formula	space group	method	remark	result
amorphous SiO$_{2}$/HfO$_{2}$ with a mixed-oxide dipole layer (75% Ce, 25% Zr)	-	ML-r²SCAN	a learned potential made the glass; this method failed a lab check; the HfO2 is largely crystalline	ΔV$_{th}$ -0.44 V
amorphous 33.3Ta$_{2}$O$_{5}$·66.7GeO$_{2}$	-	ML-r2SCAN+rVV10	a learned potential made the glass	modulus of elasticity 72 GPa
Ti$_{72}$Ta$_{24}$Si$_{4}$ metallic glass	-	ML-r²SCAN	a learned potential made the glass	gravimetric density 7.6 g/cc
tetragonal Ir$_{9}$TaGa$_{2}$	P4/mmm	ML-r²SCAN	-	estimated band gap 0.0 eV